Estimated by a model fitted to DFT

Crystal	Symmetry	Case	Theory	Result
monoclinic HfO2	P21/c	(Nb_Hf + Li_i) complex	surrogate HSE06 hybrid DFT	binding energy (Nb_Hf⁻ + Li_i⁰ → (Nb_Hf-Li_i)⁻, positive = bound) 0.37 eV
diamond cubic Si	Fd-3m	interstitial Na next to interstitial O	ML-HSE06 hybrid DFT	binding energy (neutral defects, positive = bound) 0.35 eV